Rough figures, taken from calculations and perturbed at random

wurtzite GaN, Ge in place of one Ga atom beside As replacing a N atom / approximate HSE06 / binding energy (positive if they attract) (between neutral defects) 0.11 eV
monoclinic HfO2 (P21/c), nearest-neighbor pair of scandium replacing a hafnium atom and scandium on the hafnium site / approximate HSE06 / binding energy associated with Sc_Hf(-1) + Sc_Hf(-1) → Sc_Hf–Sc_Hf(-2) -0.13 eV